Surrogate-model predictions for known or invented materials (not simulated directly).

Calculations on Ag1 Al1 In1 Sr2 (P-4m2, No. 115) with ML-r2SCAN yield a modulus of rigidity of 18.8 GPa. With ML-r2SCAN, we obtain for a HfPt3/SiGe(110) Schottky junction an interface energy of 0.72 J/m^2. Calculations on AlSb/CdS0.5625Se0.4375 on GaSb(110) with ML-HSE06+SOC (remark: this method failed a lab check) yield a valence band lineup (AlSb measured from CdS0.5625Se0.4375) of 1.43 eV. With ML-r2SCAN+rVV10, we obtain for As1 K1 S2 Se1 (Immm, No. 71) a hole mass of 0.88 m0. With ML-r2SCANh, we obtain for As8 Hg1 Ni3 Si4 (P-4, No. 81) a total (electronic + ionic) dielectric constant of 18.6. With ML-r2SCAN+rVV10, we obtain for B13 Be2 Sr1 (C2/m, No. 12) an incompressibility of 178 GPa. With ML-r2SCAN+U, we obtain for Ca1 Mn1 O6 Ti2 (R3, No. 146) (remark: without LO-TO splitting) an ω_max(Γ) of 699 1/cm. With ML-r2SCAN, we obtain for Hf2 K1 La1 O6 (Pc, No. 7) a hole mass of 3.8 m0. Calculations on A15 Nb3Au with ML-r2SCAN, quasi-harmonic to first order yield a r²SCAN orientation-averaged coefficient of linear thermal expansion at room temperature of 7.5 ppm/K. With ML-r2SCAN, we obtain for the (010) face of Ca1 Ge1 O4 Rb2 (Pmn21, No. 31) an IP of 3.85 eV. Calculations on Ca2 Pd3 S8 (C2/m, No. 12) with ML-r2SCAN+U yield a modulus of rigidity of 21.1 GPa. Calculations on Li_Be in As2 Be1 Si1 (I-42d, No. 122) with ML-DD-RSH-CAM (remark: further charges may be stable) yield a (0/1−) CTL above the VBM of 0.05 eV. Calculations on Na5Sn2Bi (P4/nmm) with ML-r2SCAN yield a heat of formation of -0.34 eV atom⁻¹. With ML-r2SCAN, we obtain for Ta3CoRu2C (Fd-3m) an incompressibility of 273 GPa. With ML-r2SCAN+rVV10, we obtain for the (40-1) surface of Ti2TaSe4 (C2/m) a specific surface energy of 0.67 J/m^2. Calculations on the (010) surface of Zr4PtCu (Cmmm) with ML-r2SCAN yield a r²SCAN adsorption energy of NH3 of -1.10 eV. With ML-r2SCAN, we obtain for ordered Hf1.5Zr0.5Rh (P4mm, No. 99) an ωp of 4.04 eV. With ML-r2SCAN+rVV10 with HSE06 band edges, we obtain for OsP2(010) grown on MoSe2(0001) a valence band lineup (OsP2 measured from MoSe2) of -0.60 eV. With ML-r2SCAN, we obtain for C2 Ga1 O6 Rb1 (C2/c, No. 15) an electron effective mass m* of 0.87 m0. With ML-r2SCAN+rVV10, we obtain for RuAl(111)/Al(110) (remark: this method failed a lab check) a work of separation per unit area of 5.29 J/m^2. Calculations on Pd6 Pt2 Sb1 (Immm, No. 71) with ML-r2SCAN yield a modulus of rigidity of 42.2 GPa. With ML-r2SCAN and r2SCAN+rVV10, we obtain for Cl3 Cs1 Mg1 (P63/mmc, No. 194) a total (electronic + ionic) dielectric constant of 6.29. Calculations on a Ge atom occupying a Ce lattice site in K3CeBi2Se6 (C2/m) with ML-r2SCAN+rVV10 with HSE06 band edges (remark: further charges may be stable) yield a (1+/0) CTL above the VBM of 0.67 eV. With an ML model of a learned potential, we obtain for SiO2-MgO glass (molar ratio 97:3) a mass per unit volume of 2.19 g cm⁻³.